Learned estimates of DFT results for possibly hypothetical materials:

ML-r2SCAN run on Au2O3Si [No. 19] finished: static dielectric constant = 7
ML-r2SCAN+U and HSE06 run on CdFe2O24P6Sn2Sr [No. 161] finished: static dielectric constant = 9